Surrogate-model predictions

Calculations on orthorhombic PdSe$_{2}$(001)/orthorhombic KNbO$_{3}$(010) with ML-estimated r²SCAN+rVV10 yield an ideal work of separation (W$_{sep}$) of 0.36 J/m².

With ML-estimated r²SCAN+rVV10, we obtain for tetragonal SnO$_{2}$(110)/cubic Ba$_{2}$MgWO$_{6}$(110) an ideal work of separation (W$_{sep}$) of 1.04 J/m².

With ML-estimated r²SCAN+rVV10, we obtain for P4/mmm TaRu(111) on P63mc GaN(11-20) (remark: this method failed a lab check: work of separation) an ideal work of separation (W$_{sep}$) of 3.67 J/m².

Calculations on the MnP-structured NiSi(011)/Sr(001) interface with ML-estimated r²SCAN+rVV10 (remark: this method has passed no lab check, and failed one on pairs that react) yield a separation work of 2.24 J/m².

Calculations on the andalusite-structured Al$_{2}$SiO$_{5}$(001)/TiN(001) interface with ML-estimated r²SCAN+rVV10 (remark: this method failed a lab check: a work of adhesion's change between two substrates) yield a separation work of 0.91 J/m².

Calculations on cubic ScRh$_{3}$(110)/tetragonal ZnF$_{2}$(100) with ML-estimated r²SCAN+rVV10 (remark: this method failed a lab check: work of separation) yield an ideal work of separation (W$_{sep}$) of 1.73 J/m².

Calculations on P42/nmc ZrO2(001) on R-3c InF3(10-14) with ML-estimated r²SCAN+rVV10 yield an ideal work of separation (W$_{sep}$) of 1.87 J/m².

Calculations on tetragonal CoPt(100)/cubic Ag$_{2}$O(110) with ML-estimated r²SCAN+rVV10 (remark: this method failed a lab check: work of separation) yield an ideal work of separation (W$_{sep}$) of 3.23 J/m².

With ML-estimated r²SCAN+rVV10, we obtain for orthorhombic PtGe(001)/cubic LaRh$_{2}$(100) an ideal work of separation (W$_{sep}$) of 3.02 J/m².

With ML-estimated r²SCAN+rVV10, we obtain for Cmcm TaB(010) on P4/mmm NbRu(110) an ideal work of separation (W$_{sep}$) of 5.74 J/m².

Calculations on monoclinic LuTaO$_{4}$(010)/cubic Si(100) with ML-estimated r²SCAN+rVV10 yield an ideal work of separation (W$_{sep}$) of 0.89 J/m².

With ML-estimated r²SCAN+rVV10, we obtain for the rock salt-structured ZrC(110)/Al$_{3}$Sc(111) interface (remark: this method has passed no lab check, and failed one on pairs that react) a separation work of 3.76 J/m².

With ML-estimated r²SCAN+rVV10, we obtain for cubic YPt$_{2}$(110)/tetragonal NbRu(101) an ideal work of separation (W$_{sep}$) of 3.64 J/m².

With ML-estimated r²SCAN+rVV10, we obtain for I4/mmm TiGa3(112) on Pna21 MgSiN2(010) (remark: this method failed a lab check: work of separation) an ideal work of separation (W$_{sep}$) of 2.02 J/m².

Calculations on P63/mmc InGaO3(0001) on R-3m TlErS2(0001) with ML-estimated r²SCAN+rVV10 yield an ideal work of separation (W$_{sep}$) of 0.26 J/m².

With ML-estimated r²SCAN+rVV10, we obtain for trigonal SiTe$_{2}$(0001)/rhombohedral MgCN$_{2}$(11$\bar{2}$0) (remark: this method failed a lab check: work of separation) an ideal work of separation (W$_{sep}$) of 0.27 J/m².